Rough figures, taken from calculations and perturbed at random

crystal & system & functional & location of ε(0/-1) above the valence band edge [eV] \\
\hline
α-quartz SiO2 & N occupying one O site in the first coordination shell of substitutional Hf on the Si site & approximate HSE06 & 3.95 \\